Estimated by a model fitted to DFT

Within ML-estimated DFT-HSE06, Te on C's site next to interstitial Cr in 4H-SiC in P63mc is found to have a binding energy of the complex for neutral defects (positive if bound) of 0.84 eV.
In-site Hf neighboring As-site S in CuAu-I ordered In₀.₅Ga₀.₅As (ordered alloy structure) was studied in ML-estimated DFT-HSE06, where its binding energy of the complex for Hf_In⁺¹ + S_As⁺¹ + 2 e⁻ ⇌ (Hf_In–S_As)⁰ (positive if bound) equals -0.19 eV.
Within estimated DFT-HSE06, Ag on Ge's site next to As on Ge's site in diamond-cubic Ge in Fd-3m is found to have a binding energy of the complex for Fermi energy at mid-gap (positive if bound) of 0.87 eV.
Within surrogate DFT-HSE06, Si-site Ga neighboring N-site O in β-Si₃N₄ is found to have a binding energy of the complex for Ga_Si⁻¹ + O_N⁺¹ ⇌ (Ga_Si–O_N)⁰ (positive if bound) of 1.26 eV.
Within surrogate DFT-HSE06, C on O's site next to Zn on Sn's site in rutile SnO2 in P42/mnm is found to have a binding energy of the complex for C_O⁺⁴ + Zn_Sn⁻² ⇌ (C_O–Zn_Sn)⁺² (positive if bound) of 4.84 eV.
Within surrogate DFT-HSE06, Si on B's site next to interstitial Li in BN in F-43m is found to have a binding energy of the complex for Si_B⁺¹ + Liᵢ⁻¹ ⇌ (Si_B–Liᵢ)⁰ (positive if bound) of 2.55 eV.
Within estimated DFT-HSE06, substitutional Se neighboring Li at an interstitial site in diamond cubic Si in Fd3̄m is found to have a binding energy of the complex for Fermi energy at the valence band edge (positive if bound) of -0.77 eV.
Ga-site Na neighboring Ga-site P in wurtzite GaN in P6₃mc was studied in ML-estimated DFT-HSE06, where its binding energy of the complex for Na_Ga⁻² + P_Ga⁺² ⇌ (Na_Ga–P_Ga)⁰ (positive if bound) equals 2.16 eV.
Interstitial Cl next to interstitial Cu in ceria (CeO2) in Fm-3m was studied in estimated DFT-HSE06, where its binding energy of the complex for neutral defects (positive if bound) equals 1.32 eV.
Within ML-predicted DFT-HSE06, La-site Y neighboring F at an interstitial site in A-La₂O₃ is found to have a binding energy of the complex for Fermi energy at mid-gap (positive if bound) of 0.23 eV.
Within ML-estimated DFT-HSE06, In on Ga's site next to Si on Ga's site in zinc-blende GaAs in F-43m is found to have a binding energy of the complex for In_Ga⁰ + Si_Ga⁺¹ ⇌ (In_Ga–Si_Ga)⁺¹ (positive if bound) of 0.02 eV.
Si-site Li neighboring Si-site Zr in low quartz (SiO₂) was studied in ML-predicted DFT-HSE06, where its binding energy of the complex for neutral defects (positive if bound) equals 1.69 eV.
Within ML-DFT-HSE06, Al-site Fe neighboring Al-site Mn in wurtzite AlN is found to have a binding energy of the complex for Fe_Al⁰ + Mn_Al⁰ ⇌ (Fe_Al–Mn_Al)⁰ (positive if bound) of 0.23 eV.
Cl at an interstitial site neighboring N at an interstitial site in zinc-blende GaSb in F4̄3m was studied in ML-estimated DFT-HSE06, where its binding energy of the complex for neutral defects (positive if bound) equals 1.3 eV.
Al on Zr's site next to interstitial O in monoclinic ZrO2 in P21/c was studied in estimated DFT-HSE06, where its binding energy of the complex for neutral defects (positive if bound) equals 1.16 eV.
O-site As neighboring Hf-site Ta in monoclinic HfO₂ was studied in estimated DFT-HSE06, where its binding energy of the complex for neutral defects (positive if bound) equals 2.91 eV.
Ti-site Hf neighboring Ti-site Si in anatase (TiO₂) was studied in ML-estimated DFT-HSE06, where its binding energy of the complex for Hf_Ti⁰ + Si_Ti⁺¹ ⇌ (Hf_Ti–Si_Ti)⁺¹ (positive if bound) equals 0.05 eV.
Si-site B neighboring Si-site Na in sinoite (Si₂N₂O) was studied in ML-predicted DFT-HSE06, where its binding energy of the complex for Fermi energy at mid-gap (positive if bound) equals -0.62 eV.
Within surrogate DFT-HSE06, Si on Ga's site next to interstitial K in β-Ga2O3 in C2/m is found to have a binding energy of the complex for Si_Ga⁺¹ + Kᵢ⁺¹ ⇌ (Si_Ga–Kᵢ)⁺² (positive if bound) of -0.36 eV.
W-site Ca neighboring W-site In in tungstenite (WS₂) in P6₃/mmc was studied in ML-predicted DFT-HSE06, where its binding energy of the complex for neutral defects (positive if bound) equals 0.82 eV.
Within ML-DFT-HSE06, O-site As neighboring a vacancy on the O sublattice in wurtzite ZnO is found to have a binding energy of the complex for As_O⁻¹ + V_O⁰ ⇌ (As_O–V_O)⁻¹ (positive if bound) of 0.53 eV.
Within surrogate DFT-HSE06, Zr-site Mg neighboring Zr-site Ti in ordered Hf₀.₅Zr₀.₅O₂ in Pc (ordered alloy structure) is found to have a binding energy of the complex for Fermi level at the host's own trapped hole's level (positive if bound) of 0.18 eV.
Within ML-estimated DFT-HSE06, Sn on La's site next to interstitial Na in rhombohedral LaAlO3 in R-3c is found to have a binding energy of the complex for Sn_La⁺¹ + Naᵢ⁺¹ ⇌ (Sn_La–Naᵢ)⁺² (positive if bound) of 0.19 eV.
F on Te's site next to La on Zn's site in ZnTe in F-43m was studied in ML-predicted DFT-HSE06, where its binding energy of the complex for F_Te⁻¹ + La_Zn⁺¹ ⇌ (F_Te–La_Zn)⁰ (positive if bound) equals 1.27 eV.
Ga-site Si neighboring N at an interstitial site in ZnGaInO₄ in P2/m (ordered alloy structure) was studied in estimated DFT-HSE06, where its binding energy of the complex for Si_Ga⁺¹ + Nᵢ⁻¹ ⇌ (Si_Ga–Nᵢ)⁰ (positive if bound) equals 0.85 eV.
Within estimated DFT-HSE06, O-site C neighboring Hf-site Sn in zircon-type HfSiO₄ is found to have a binding energy of the complex for Fermi energy at mid-gap (positive if bound) of 0.91 eV.
Substitutional Pt neighboring substitutional S in diamond (C) was studied in surrogate DFT-HSE06, where its binding energy of the complex for Pt_C⁻¹ + S_C⁰ ⇌ (Pt_C–S_C)⁻¹ (positive if bound) equals 3.85 eV.
Ge-site Al neighboring Fe at an interstitial site in alpha-quartz GeO₂ in P3₁21 was studied in surrogate DFT-HSE06, where its binding energy of the complex for neutral defects (positive if bound) equals 3.51 eV.
Within estimated DFT-HSE06, O-site As neighboring Cu at an interstitial site in cubic In₂O₃ is found to have a binding energy of the complex for As_O⁰ + Cuᵢ⁺¹ ⇌ (As_O–Cuᵢ)⁺¹ (positive if bound) of 0.87 eV.
Within ML-predicted DFT-HSE06, Sb on Al's site next to interstitial Mn in θ-Al2O3 in C2/m is found to have a binding energy of the complex for Sb_Al⁺² + Mnᵢ⁺³ ⇌ (Sb_Al–Mnᵢ)⁺⁵ (positive if bound) of -2.78 eV.